These calculated values have been blurred a little, so none is exact.

Approximate HSE (+1/0) defect level below the bottom of the conduction band for Sn on Ga's site next to interstitial N in wurtzite GaN (P63mc): about 1.71 eV.
Q: What is the approximate HSE association energy (E_F = E_v + E_g/2, energy released on pairing) for F on O's site next to Zr on La's site in hexagonal La2O3 (P-3m1)? A: 0.4 eV.
Result for Sb for Ge in plane 3 (site 4, with 4 Si as neighbours) at a contact of amorphous Ni0.50(Si,Ge)0.50 on Si0.5Ge0.5, sample 2, approximate r²SCAN (VASP, unrelaxed, k points: 4, spin orbit: False) level, segregation energy relative to the bulk: about -1.1 eV.
Evaluating the conduction-band offset (CdSe minus Zn0.5625Cd0.4375Se) for the Zn0.5625Cd0.4375Se/CdSe heterojunction (substrate: MgS0.0625Se0.9375(001)) with approximate HSE06 + spin-orbit coupling gives -0.42 eV.
Turning to the Cl-doped Ir Σ7(123) grain boundary (small-volume substitutional site), the approximate r²SCAN (Ansatz, on a learned potential's structure, mesh ang: 32, spin orbit: True) E_seg per defect amounts to about -1.51 eV.
Next is aluminum diffusing interstitially in GaSb (gallium antimonide) (singly positive), where approximate r²SCAN puts the three-dimensional migration energy at about 1.9 eV.
Estimated (−1/−2) defect level above the top of the valence band for Al on Zr's site next to Ta on Zr's site in monoclinic ZrO2 (P21/c) (remark: at or just beyond a band edge in HSE06) (approximate HSE): 5.6 eV.
Q: What is the approximate r²SCAN ΔE relative to the closest pair (lowest found, q = -2, d = 4.44 Å) for N on S's site next to P on S's site in 2H-MoS2 (P63/mmc) (remark: N_S–P_S(-2) has its parts in two layers)? A: 0.24 eV.
With the approximate r²SCAN functional, the migration barrier ΔE_m in all three dimensions (upper limit) for bromine diffusing interstitially in polar orthorhombic hafnium oxide (Pca21, singly negative) (remark: In r2SCAN a form with the displaced host atom further from the guest, or the host further rearranged, lies up to 0.3 eV below the lowest compact form) works out to 2.79 eV.
For interstitial H in diamond-cubic Ge (Fd-3m), the metastable (+1/0) defect level below the bottom of the conduction band expected from approximate HSE is 0.85 eV.
With exchange and correlation described by approximate HSE, the association energy (neutral pair from neutral constituents, energy released on pairing) for the Be_Ga–As_N pair in GaN (gallium nitride) (remark: As_N–Be_Ga can rearrange into a lower defect) is 1.74 eV.
According to approximate r²SCAN, the segregation energy from bulk In0.5Ga0.5P for the In0.5Ga0.5P/GaAs(001) heterojunction with an interfacial Cu interstitial (0.78×10¹⁴ atoms/cm²) equals 0.0 eV.
What does approximate r²SCAN (VASP, relaxed, k points: 4) give for the segregation energy relative to the bulk of Ga_Si at film site 11 (coordinated by 7 Ti and 2 Si) of the a-Ti0.50(Si,Ge)0.50/Si0.5Ge0.5 contact (sample 7)? about -0.3 eV.
Approximate r²SCAN predicts the work of adhesion W_ad for rigid separation for the interface between IrRu and amorphous HfO2 (remark: a learned potential made the glass) to be 2.5 J/m².
